Estimates for ideal, clean interfaces

CsBr (110) with a LaRu2 (110) overlayer was studied in surrogate r²SCAN+rVV10 (remark: this method failed a lab check: work of separation), where its work of separation equals 0.65 J/m².
CoGe (001) with an YAg (110) overlayer was studied in surrogate r²SCAN+rVV10, where its work of separation equals 3.25 J/m².
Within surrogate r²SCAN+rVV10, Pm-3m RuAl(110) on R-3c AlF3(01-12) (remark: this method failed a lab check: work of separation) is found to have a work of separation of 0.44 J/m².
TiO (20-1) with a PtIn2 (111) overlayer was studied in surrogate r²SCAN+rVV10, where its work of separation equals 1.72 J/m².
Within surrogate r²SCAN+rVV10, P-3m1 SiTe2(0001) on I4/mmm Pa(110) is found to have a work of separation of 2.36 J/m².
MgSiAs2 (001) with a GaAs (110) overlayer was studied in surrogate r²SCAN+rVV10, where its work of separation equals 1.19 J/m².
CaZn2P2 (0001) with a MnIr (110) overlayer was studied in surrogate r²SCAN+rVV10 (remark: this method failed a lab check: work of separation), where its work of separation equals 2.53 J/m².
AlTaO4 (010) with a MgSb2O6 (100) overlayer was studied in surrogate r²SCAN+rVV10, where its work of separation equals 1.23 J/m².